Estimates for ideal, clean interfaces

When a cubic Y2C3(100)/tetragonal Pb2ZrTiO6(110) [perovskite (100)] junction is calculated with ML-r²SCAN+rVV10 (remark: this method failed a lab check: work of separation), the W_sep is 2.12 J m-2.
When a hexagonal Ti(0001)/cubic LaZn(100) junction is calculated with ML-r²SCAN+rVV10, the W_sep is 3.17 J m-2.
We ran ML-r²SCAN+rVV10 on a hexagonal Hf5Ge3(10-10)/trigonal Ti2O(0001) junction and found that its W_sep is 4.14 J m-2.
When Fd-3m NdMg2(111) on Pm-3m Cu3Au(111) is calculated with ML-r²SCAN+rVV10, the W_sep is 2.42 J m-2.
We ran ML-r²SCAN+rVV10 on a cubic PtIn2(111)/cubic Mo(110) junction and found that its W_sep is 2.68 J m-2.
We ran ML-r²SCAN+rVV10 on a cubic Mo(110)/rhombohedral Sb2Te2Se(0001) junction (remark: this method failed a lab check: work of separation) and found that its W_sep is 1.7 J m-2.
When a tetragonal NbIr(110)/cubic Ir(111) junction is calculated with ML-r²SCAN+rVV10, the W_sep is 5.8 J m-2.
When a cubic LaPt2(111)/trigonal TiSe2(0001) junction is calculated with ML-r²SCAN+rVV10, the W_sep is 1.7 J m-2.
We ran ML-r²SCAN+rVV10 on Pbcn V2C(110) on P42/nmc ZrO2(001) (remark: this method failed a lab check: work of separation) and found that its W_sep is 2.72 J m-2.
When a tetragonal FeNi(101)/cubic K2S(111) junction is calculated with ML-r²SCAN+rVV10 (remark: this method failed a lab check: work of separation), the W_sep is 0.41 J m-2.
We ran ML-r²SCAN+rVV10 on P6/mmm VB2(10-12) on Pm-3m TiRe(110) and found that its W_sep is 5.01 J m-2.
We ran ML-r²SCAN+rVV10 on a tetragonal La2BiO2(101)/orthorhombic BaZnOS(011) junction (remark: this method failed a lab check: work of separation) and found that its W_sep is 1.16 J m-2.
When a cubic LuRh2(111)/hexagonal YCo5(11-21) junction is calculated with ML-r²SCAN+rVV10, the W_sep is 3.83 J m-2.
When I4/mmm In(110) on Pm-3m LiTl(100) is calculated with ML-r²SCAN+rVV10, the W_sep is 1.34 J m-2.
When a hexagonal Ru(0001)/tetragonal AlGaAs2(001) [zincblende (100)] junction is calculated with ML-r²SCAN+rVV10 (remark: this method failed a lab check: work of separation), the W_sep is 2.36 J m-2.
When Pm-3m HoTl(100) on I41/a CaMoO4(001) is calculated with ML-r²SCAN+rVV10 (remark: this method failed a lab check: work of separation), the W_sep is 2.86 J m-2.
When an orthorhombic YGe3(010)/orthorhombic ZrGeTe4(010) junction is calculated with ML-r²SCAN+rVV10 (remark: this method failed a lab check: work of separation), the W_sep is 1.48 J m-2.
We ran ML-r²SCAN+rVV10 on a tetragonal FeNi(101)/orthorhombic ScSi(111) junction and found that its W_sep is 3.26 J m-2.
We ran ML-r²SCAN+rVV10 on a hexagonal Nb3S4(10-10)/cubic NbC(100) junction and found that its W_sep is 1.76 J m-2.
We ran ML-r²SCAN+rVV10 on a rhombohedral B13C2(0001)/tetragonal Ga2AsP(100) [zincblende (110)] junction (remark: this method failed a lab check: work of separation) and found that its W_sep is 2.15 J m-2.
We ran ML-r²SCAN+rVV10 on an orthorhombic ZnAs(001)/rhombohedral KLaO2(10-14) junction and found that its W_sep is 0.62 J m-2.
We ran ML-r²SCAN+rVV10 on a rhombohedral Ba3P2O8(0001)/trigonal MgCl2(0001) junction and found that its W_sep is 0.23 J m-2.
We ran ML-r²SCAN+rVV10 on Im-3m V(100) on Pmmn Cu3Al(001) and found that its W_sep is 3.45 J m-2.
When a monoclinic Pb2O3(100)/orthorhombic PrScO3(100) junction is calculated with ML-r²SCAN+rVV10, the W_sep is 1.51 J m-2.